At the ML-r2SCAN meta-GGA level, the (Ga_Si + Si_Ga) defect complex in GaSiP3 (Pnma) (charge: 0) shows an energy to exchange two nearby atoms of 0.82 eV.
According to ML-r2SCAN meta-GGA, Sc and Sn on each other's sites in ScFe6Sn6 (P6/mmm) (charge: 0) has an energy to exchange two nearby atoms of 1.25 eV.
At the ML-r²SCAN+rVV10 level, the (Nb_Ni + Ni_Nb) defect complex in Nb5NiTe4Se (Pbam) (charge: 0) shows an energy to exchange two nearby atoms of 2.51 eV.
According to ML-r2SCAN meta-GGA, the (Al_Zn + Zn_Al) defect complex in Sr2AgZn4Al3 (P-4m2) (charge: 0) has an energy to exchange two nearby atoms of -0.16 eV.
At the ML-r2SCAN meta-GGA level, C and W on each other's sites in ScW4C5 (P63/mmc) (charge: 0) shows an energy to exchange two nearby atoms of 12.06 eV.
According to ML-r²SCAN+rVV10, the (Mg_Be + Be_Mg) defect complex in BeMg4Se5 (R3m) (charge: 0) has an energy to exchange two nearby atoms of -0.36 eV.
At the ML-r2SCAN meta-GGA level, the (Ni_As + As_Ni) defect complex in Ni3As5 (Cmc21) (charge: 0) shows an energy to exchange two nearby atoms of 2.38 eV.
According to ML-r2SCAN meta-GGA, the (Ge_Cu + Cu_Ge) defect complex in Cu8AlGe (P21) (charge: 0) has an energy to exchange two nearby atoms of 0.46 eV.
At the ML-r2SCAN meta-GGA level, the interchange of one V atom and one Te atom in SrVTeO6 (P213) (charge: 0) shows an energy to exchange two nearby atoms of 0.68 eV.
According to ML-r²SCAN+U, the (Mn_Ti + Ti_Mn) defect complex in MnTi2O4 (I41/a) (charge: 0) has an energy to exchange two nearby atoms of 0.67 eV.
According to ML-r2SCAN meta-GGA, the (Sc_Ta + Ta_Sc) defect complex in Sc4TaRh5 (P4/mmm) (charge: 0) has an energy to exchange two nearby atoms of -0.20 eV.
At the ML-r2SCAN meta-GGA level, the (Rh_Ge + Ge_Rh) defect complex in NaTh2GeRhO8 (P-1) (charge: 0) shows an energy to exchange two nearby atoms of 0.58 eV.
According to ML-r2SCAN meta-GGA, the (Co_Sb + Sb_Co) defect complex in Co2SbCe2 (P21/m) (charge: 0) has an energy to exchange two nearby atoms of 2.09 eV.
According to ML-r2SCAN meta-GGA, the (Te_Hf + Hf_Te) defect complex in HfTe2 (hafnium ditelluride) (P63mc) (charge: 0) has an energy to exchange two nearby atoms of 5.87 eV.
According to ML-r2SCAN meta-GGA, the (Zn_Ac + Ac_Zn) defect complex in Ac2ZnWO6 (P21/c) (charge: 0) has an energy to exchange two nearby atoms of 3.10 eV.
According to ML-r2SCAN meta-GGA, the (Co_In + In_Co) defect complex in CoIn2S4 (I-4) (charge: 0) has an energy to exchange two nearby atoms of 0.67 eV.
According to ML-r2SCAN meta-GGA, the (Tc_Ba + Ba_Tc) defect complex in BaTcO3 (I4/m) (charge: 0) has an energy to exchange two nearby atoms of 6.62 eV.
According to ML-r2SCAN meta-GGA, the (Si_Te + Te_Si) defect complex in Nb4SiTe4 (Pbam) (charge: 0) has an energy to exchange two nearby atoms of 2.97 eV.
At the ML-r2SCAN meta-GGA level, the (Ga_Ti + Ti_Ga) defect complex in Ti6Ga2C (Fm-3m) (charge: 0) shows an energy to exchange two nearby atoms of 1.98 eV.
According to ML-r2SCAN meta-GGA, Ba and Y on each other's sites in BaY2SnOsSeS6 (R3) (charge: 0) has an energy to exchange two nearby atoms of 1.35 eV.
According to ML-r²SCAN+U, the (Co_In + In_Co) defect complex in In3Co6OF23 (R-3) (charge: 0) has an energy to exchange two nearby atoms of 0.63 eV.
According to ML-r2SCAN meta-GGA, Ba and Ir on each other's sites in BaIrCuZn (R3m) (charge: 0) has an energy to exchange two nearby atoms of 4.24 eV.
According to ML-r2SCAN meta-GGA, the (Sc_Ni + Ni_Sc) defect complex in Ni2Sc2O5 (Cmc21) (charge: 0) has an energy to exchange two nearby atoms of 0.57 eV.
At the ML-r2SCAN meta-GGA level, Mg and La on each other's sites in LaMg6Ag4 (P-6m2) (charge: 0) shows an energy to exchange two nearby atoms of 1.01 eV.